We used a machine-learned model to estimate what the named method would give for every value below; these are not calculations or measurements. Some random noise has been added.

For Ir(111) bonded to GaN(10$\bar{1}$0) (wurtzite type) with O at an areal density of 5.1 nm^-2 in between (remark: not checked against measurements), the surrogate r2SCAN relaxed interfacial work of separation is 1.1 J/m^2.
The value we adopt for the surrogate r2SCAN work of separation (relaxed, with the impurity staying on whichever surface gives the lower energy) of an overlayer of Au(111) on PdSi(111) (MnP type) with Cl at a dose of 1.4e15 cm^-2 at the buried interface (remark: not checked against measurements) is about 1.0 J/m^2.
For the relaxed separation energy per unit area of the K(110)/MgO(110) (rock salt type) stack with 14.3 atoms/nm² of B between the layers (remark: not checked against measurements), surrogate r2SCAN yields 1.1 J/m^2.
With surrogate r2SCAN+rVV10, the film-substrate work of separation (including relaxation, with the impurity remaining on the surface where it is more stable) for an interface holding an amount of N equivalent to 1/4 ML between Mo(110) and HfO$_{2}$(111) (baddeleyite structure) (remark: this method failed a lab check: a work of adhesion's change between two substrates) is 1.8 J/m^2.
We report the surrogate r2SCAN relaxed separation work for an overlayer of Pt(001) on InTaO$_{4}$(010) (wolframite type) with 0.15 ML of N at the buried interface (remark: not checked against measurements) as about 0.43 J/m^2.
With the surrogate r2SCAN+rVV10 functional, the work of adhesion (energy per area to part the interface into relaxed surfaces, leaving the impurity where the energy is lower) for the Au(111)/Re-terminated ReB$_{2}$(0001) (rhenium diboride type) interface after the addition of Al impurities at 9.8e14 cm⁻² (remark: this method has passed no lab check, and failed one on pairs that react) works out to about 3.1 J/m^2.
